{"compound": "NaMo2O3(OH)", "space_group": "Cm", "method": "ML-r²SCAN+U", "largest atomic magnetic moment [μ_B]": 1.33}
{"compound": "K4PoSe", "space_group": "P4/mmm", "method": "ML-r²SCAN shifted to the HSE06 gap + SOC", "E_onset (direct absorption, α = 10/μm) [eV]": 3.13}
{"compound": "Ca6Zn5Ga", "space_group": "Cmmm", "method": "ML-DFT (r2SCAN)", "absorptive part of the interband relative permittivity at 5 eV": 3.92}
{"compound": "La2Al2HC2N7", "space_group": "I-42d", "method": "ML-DFT (r2SCAN)", "hole polaron effective mass [m_0]": 3.23}